At the ML-HSE06 level, the (110) facet of orthorhombic BaO₄Sr (Cmmm) (from the bulk band edges) shows an ionization potential of 4.4 eV.